Surrogate-model predictions

Within ML-HSE06, the C_i-N_i complex in m-ZrO2 (remark: shallow levels aren't counted) is found to have a ε(0/-1) above the valence band maximum of 3.2 eV.
Within ML-estimated HSE06, interstitial F next to interstitial Li in silicon is found to have a Fermi-level-dependent binding energy at mid-gap of 0.42 eV.
Within ML-predicted r2SCAN, mobile interstitial Pt, q = +2 in InP [F-43m] (zinc-blende) is found to have an energy barrier for diffusion (excluding formation) of 1.12 eV.
C on Hf's site next to Ca on Hf's site in m-HfO2 was studied in surrogate HSE06, where its reaction energy gain for C_Hf(0) + Ca_Hf(0) → C_Hf–Ca_Hf(0) equals 1.67 eV.
The Hf_Zr-N_O pair in Hf0.5Zr0.5O2 in hafnia's polar orthorhombic form, with Hf and Zr in alternate (001) planes was studied in ML-HSE06, where its charge-neutral pair binding energy equals 0.06 eV.
Si at a Hf site paired with Zr substituting for Si in hafnon, HfSiO4 was studied in surrogate HSE06 (remark: shallow levels aren't counted), where its 0/-1 level, VBM-referenced equals 5.03 eV.
One Be atom in place of a host Si atom adjacent to Al occupying one Si site in β-Si3N4 was studied in surrogate HSE06, where its binding energy (Fermi level at the valence band's top) equals 0.68 eV.
Within estimated HSE06, niobium at a gallium site next to zinc on the gallium site in zinc-blende GaAs (remark: shallow levels aren't counted) is found to have a +1/0 charge-state transition energy above the VBM of 0.67 eV.
Within surrogate HSE06, a K atom occupying an In site paired with substitutional Zr on the Zn sublattice in crystalline InGaZnO4, with Ga and Zn ordered in rows is found to have a neutral complex dissociation energy of 5.36 eV.
The Si_C-Fe_i pair in 4H-SiC was studied in surrogate HSE06, where its binding energy (positive if they attract) (Fermi level at mid-gap) equals 0.55 eV.
Within surrogate HSE06, a complex of silicon in place of one zinc atom and a V_Zn vacancy in ZnTe [F-43m] is found to have a defect-pair binding energy for Si_Zn(+2) + v_Zn(-2) → Si_Zn–v_Zn(0) of 1.36 eV.
Within surrogate HSE06, a S atom occupying an O site beside Mg in place of one Ge atom in quartz-type GeO2 is found to have a binding energy with the Fermi level at the conduction band's bottom of 0.48 eV.